Q: What does ML-r2SCAN give for Ni0.76Y0.24 metallic glass (remark: a learned potential made the glass; the modulus is about 15% above a fully relaxed glass's)?
A: The Young's modulus is 87 GPa.